# Estimates from a network trained on simulations

Calculations on amorphous HfO2 with a crystalline Ag3IrC4 metal gate with ML-r2SCAN meta-GGA (remark: a learned potential made the glass; this method failed a lab check) yield an EWF of 4.23 eV.

Calculations on amorphous HfSiO4 with a largely disordered CdPt metal gate, with 7 interfacial O atoms per nm² with ML-r2SCAN meta-GGA (remark: a learned potential made the glass; this method failed a lab check) yield an EWF of 5.76 eV.

With ML-r2SCAN meta-GGA, we obtain for amorphous ZrO2 with an Al3Re metal gate (remark: a learned potential made the glass; this method failed a lab check) an EWF of 3.66 eV.

With ML-r2SCAN meta-GGA, we obtain for amorphous HfO2 with a largely disordered CdSc metal gate (remark: a learned potential made the glass; this method failed a lab check) an EWF of 3.41 eV.